Predictions of a model fitted to DFT for known or invented materials:

La₂Au₅Bi₃(121) surface (space group Ibam) | ML-DFT-r2SCAN | specific surface energy 0.6 J/m²
CaFeGe₂(100) surface (space group P2₁/m) | ML-DFT-r2SCAN | specific surface energy 0.9 J/m²